ML-r²SCAN gives trigonal Ga₂Si₃Se₃O₆ (space group P3̄m1) an incompressibility of 38.4 GPa.